Estimates, from a fitted model

For each compound: ML-estimated E_g^dir [eV]; ML-estimated Debye temperature Θ_D [K]; ML-estimated Young's modulus E [GPa]
Zn₂MgErAs₃ 1.26 291 90
Ag₄TeSe₄ 1.05 152 33
YGa2O4 [R-3m] 5.34 543 210
La₁.₈₈Bi₀.₁₂S₃ 2.32 290 90
cubic Co₁.₈₄Ni₀.₁₆CuO₄ [Fd-3m] 0.98 446 150
orthorhombic BaKAsS₄ [Pnma] 3.02 199 26
ZrBa₈P₆S₉ 2.00 241 57
Zn₃Si₂Ag₂Se₈ 2.66 228 58
cubic Zr₄SrBa₃O₁₂ [Im-3] 5.02 522 230
La0.55Bi1.45S3 1.42 220 60
BiAgCs₂Br₃I₃ 2.21 124 22
Mn₂Se₃O₈ 3.71 294 51
NdSeS 1.66 277 90
Tl₂GeS₃ 2.16 145 23
SnCN₂ 2.80 272 59